Machine-learning estimates for possibly hypothetical materials (not simulated directly).

cobalt silicide (Co3Si2) [P-3m1], (0001) surface plane by ML-r2SCAN → r2SCAN Ead(OH) -0.63 eV
amorphous Hf37Lu29Al24Si10 oxide by ML-r2SCAN (remark: a learned potential made the glass) → ε(0) 13.6